ML estimates for known or invented materials (not calculations)

| formula | space group | functional | predicted band gap [eV] |
|---|---|---|---|
| KLa2Lu2Ga13H51 | P-1, triclinic | ML-r²SCAN | 0.4 |
| TiCr2Al5 | I4/mmm | ML-r²SCAN | 0.0 |